Estimated by a model fitted to DFT

With ML-predicted r²SCAN+rVV10, we obtain for orthorhombic Sr2Sn(001) with a tetragonal copper dialuminide (101) overlayer (remark: this method failed a lab check: work of separation) a work of separation W_sep of 1.57 J/m^2.
Calculations on bcc molybdenum(100) with a cubic HfRu(111) overlayer with ML-predicted r²SCAN+rVV10 yield a work of separation W_sep of 4.91 J/m^2.
With ML-predicted r²SCAN+rVV10, we obtain for the Pt3Sn(111)/sodium chloride (110) (rock salt structure) interface (remark: this method failed a lab check: a work of adhesion's change between two substrates) a work of separation W_sep of 0.5 J/m^2.
With ML-predicted r²SCAN+rVV10, we obtain for orthorhombic IrGe(011) with a rutile iridium oxide (101) overlayer a work of separation W_sep of 1.78 J/m^2.
With ML-predicted r²SCAN+rVV10, we obtain for spinel magnesium orthogermanate (110) with a hexagonal NbAu2(10-11) overlayer (remark: this method failed a lab check: work of separation) a work of separation W_sep of 2.01 J/m^2.
With ML-predicted r²SCAN+rVV10, we obtain for hexagonal Y5Ge3(0001) with a hexagonal magnesium(0001) overlayer a work of separation W_sep of 1.46 J/m^2.
With ML-predicted r²SCAN+rVV10, we obtain for Pnma IrGe(001) on P6/mmm LaZn5(10-10) a work of separation W_sep of 3.08 J/m^2.
Calculations on hexagonal SrAg5(11-21) with a Td-WTe2(001) overlayer with ML-predicted r²SCAN+rVV10 yield a work of separation W_sep of 0.86 J/m^2.
With ML-predicted r²SCAN+rVV10, we obtain for Fm-3m Pd(100) on I-42d AgAlS2(103) (remark: this method failed a lab check: work of separation) a work of separation W_sep of 2.23 J/m^2.
Calculations on α-Li3N(10-10) with an orthorhombic Y3TaO7(010) overlayer with ML-predicted r²SCAN+rVV10 yield a work of separation W_sep of 1.9 J/m^2.
With ML-predicted r²SCAN+rVV10, we obtain for zinc-blende aluminum antimonide (110) with a rhombohedral boron subphosphide (10-11) overlayer a work of separation W_sep of 1.9 J/m^2.
Calculations on cubic rubidium oxide (100) with a hcp erbium(0001) overlayer with ML-predicted r²SCAN+rVV10 (remark: this method failed a lab check: work of separation) yield a work of separation W_sep of 0.31 J/m^2.
Calculations on kagome CoSn(20-21) with an orthorhombic chromium monoboride (111) overlayer with ML-predicted r²SCAN+rVV10 yield a work of separation W_sep of 3.31 J/m^2.
With ML-predicted r²SCAN+rVV10, we obtain for trigonal Mg3Nb6O11(10-10) with a wurtz-stannite Cu2MgSiS4(010) overlayer a work of separation W_sep of 1.1 J/m^2.
Calculations on B2 TiRe(110) with an orthorhombic Fe3Al2Si4(001) overlayer with ML-predicted r²SCAN+rVV10 yield a work of separation W_sep of 4.71 J/m^2.
Calculations on monoclinic Ag2ZnSiO4(010) with a fcc rhodium(111) overlayer with ML-predicted r²SCAN+rVV10 (remark: this method failed a lab check: work of separation) yield a work of separation W_sep of 1.89 J/m^2.
With ML-predicted r²SCAN+rVV10, we obtain for Im-3m Mo(110) on P63/m Nb3Te4(10-10) a work of separation W_sep of 2.14 J/m^2.
With ML-predicted r²SCAN+rVV10, we obtain for cubic tetrairon nitride (100) with a hexagonal beryllium(0001) overlayer a work of separation W_sep of 4.25 J/m^2.
With ML-predicted r²SCAN+rVV10, we obtain for Pm-3m TiIr3(100) on Pna21 CdP2(100) (remark: this method failed a lab check: work of separation) a work of separation W_sep of 2.86 J/m^2.
With ML-predicted r²SCAN+rVV10, we obtain for cubic potassium hexafluorosilicate (111) with a hexagonal LaGa2(0001) overlayer (remark: this method failed a lab check: work of separation) a work of separation W_sep of 0.31 J/m^2.
With ML-predicted r²SCAN+rVV10, we obtain for the Al3Sc(111)/lanthanum indate (100) (orthorhombic perovskite structure) interface (remark: this method failed a lab check: a work of adhesion's change between two substrates) a work of separation W_sep of 2.03 J/m^2.
With ML-predicted r²SCAN+rVV10, we obtain for rhombohedral RbTmS2(0001) with a cubic Mo3Ga(110) overlayer (remark: this method failed a lab check: work of separation) a work of separation W_sep of 0.5 J/m^2.
With ML-predicted r²SCAN+rVV10, we obtain for P4/mmm TiAl(101) on F-43m BP(111)A (remark: this method failed a lab check: work of separation) a work of separation W_sep of 3.22 J/m^2.
Calculations on body-centered tetragonal indium(110) with a cubic LaPd3(100) overlayer with ML-predicted r²SCAN+rVV10 yield a work of separation W_sep of 2.95 J/m^2.